A fitted model's guesses (not calculations)

| Compound | Space group | Functional | Volume-specific absorption cross-section σ_abs/V of a small sphere in H₂O (700–1350 nm) [μm²/μm³] |
|---|---|---|---|
| Sr₃Mg₄Ni₁₀Ge₆B₄ | P3̄m1 | ML-r²SCAN | 6.22 |